Cu (111)–MoB (112) interface | ML-r2SCAN+rVV10 (remark: this method failed a lab check) | interfacial work of separation 3.6 J/m²
Gd2TeO6 in P2_12_12_1, (011) face, from the bulk band edges | ML-r2SCAN meta-GGA | valence band maximum below the vacuum level 6.6 eV
CdO/GaN interface on a (0001) Cd0.1875Zn0.8125O substrate | ML-HSE06+SOC (remark: this method failed a lab check) | band offset CBM(GaN) − CBM(CdO) 1.3 eV
MgP2 in P4_32_12, carbon on the phosphorus site (C_P) | ML-r2SCAN with HSE06 band edges (remark: further charges may be stable) | E(-/0) - E_VBM 1.0 eV